Estimates for ideal, clean interfaces

Within estimated r²SCAN+rVV10, Fm-3m Au(110) on P63/mcm Sc5Si3(10-10) is found to have a work of separation of 3.6 J/m².
I4/mcm Ir3Si(110) on I41/a SrMoO4(112) was studied in estimated r²SCAN+rVV10 (remark: this method failed a lab check: work of separation), where its work of separation equals 1.2 J/m².